1. KSb<sub>3</sub>AsF<sub>13</sub> (P6<sub>1</sub>): ML-r2SCAN+rVV10 shifted to the HSE06 gap onset of direct absorption at 1 per μm 6.07 eV
2. K<sub>2</sub>Ce<sub>2</sub>ZrSe<sub>6</sub> (C2/m): ML-r2SCAN+rVV10 shifted to the HSE06 gap onset of direct absorption at 1 per μm 2.37 eV
3. Ca3Fe2(TeO3)6 (R-3c): ML-r2SCAN+U shifted to the HSE06 gap onset of direct absorption at 1 per μm 3.60 eV
4. NaScV2O7 (C2): ML-r2SCAN shifted to the HSE06 gap onset of direct absorption at 1 per μm 4.74 eV